To the reader: each result here is what a machine-learned model estimates the named functional would give, not a calculation or measurement. Some random noise has been added.

The ML-HSE06 functional places the pair binding energy (energy of the isolated neutral defects minus that of the neutral pair) for an interstitial Mo atom in the first coordination shell of an interstitial F atom in rhombohedral LaAlO3 at 4.27 eV.
The ML-HSE06 functional places the pair stabilization energy (energy saved by combining two neutral defects into a neutral complex) for one Nb atom in an interstitial position with substitutional Au on the Ge site as its nearest neighbour in SiGe at 2.01 eV.
We consider the Ag(001)/Al-ended 211 MAX-type Ti2AlN(0001) stack with Mn at 1.18 monolayer coverage between the layers (remark: not checked against measurements), for which the ML-r2SCAN relaxed adhesion energy (work per area to split the interface, minimized over which surface keeps the impurity) is 2.3 J/m².
System: one Cl atom in an interstitial position at the junction of amorphous Al0.7Ca0.3O1.35 and SiGe3(001) (remark: an idealized interface; a learned potential made the glass); functional: ML-r2SCAN; dopant segregation energy (best interface site relative to the semiconductor interior, negative if the interface is preferred): -3.1 eV.
For a system consisting of one Cu atom in an interstitial position next to Sn at a site normally held by Ge in germanium, the ML-HSE06 neutral-state binding energy is 0.45 eV.
Checked the ML-HSE06 binding energy (cost of moving the two defects far apart, all species neutral) for a single Sb atom replacing C directly beside the N interstitial in 4H-SiC and got 1.9 eV.
In the ML-r2SCAN description of the Bi(0001)/fluorite-type CoSi2(110) boundary decorated with 5.0 atoms of Cr per square nanometre (remark: not checked against measurements), the interfacial work of separation is 1.2 J/m².
For Bi at a site normally held by Si directly beside the N_Si substitutional defect in SiGe, ordered as zinc blende (the real alloy is random) (remark: all defects neutral), we find the ML-HSE06 binding energy to be 0.7 eV.
If ML-r2SCAN is used for the In-on-Si substitution where WSi2 (MoSi2 type) meets SiGe(110) (remark: an idealized interface), the resulting interfacial dopant segregation energy is about -0.8 eV.
We consider the CuZn(110)/MgO(110) (rock salt structure) junction incorporating 1.3e15 atoms/cm² of S (remark: this method failed a lab check: a work of adhesion's change between two substrates), for which the ML-r2SCAN+rVV10 interfacial work of separation is 0.88 J/m2.
The table lists the ML-r2SCAN segregation energy (energy change on moving the dopant from inside the semiconductor to its most stable interface site) for one Mg atom in place of a host Si atom at the interface of Pt3Si on SiGe(001) (remark: an idealized interface) as -2.45 eV.
According to ML-HSE06, the binding energy (cost of moving the two defects far apart, all species neutral) for Hf substituting for Si next to a single B atom replacing Ge in SiGe equals about 0.51 eV.
For the Ni(111)/rhombohedral trifluoride-type AlF3(11-20) interface after the addition of Mn impurities at 2.9e14 cm⁻² (remark: this method failed a lab check: a work of adhesion's change between two substrates), we find the ML-r2SCAN+rVV10 relaxed separation work to be 0.8 J/m2.
